Estimates, from a fitted model

<!-- Mg0.59Tm0.001Mo1.409O4 ML-estimated total thermal conductivity: 0.69 W/m·K -->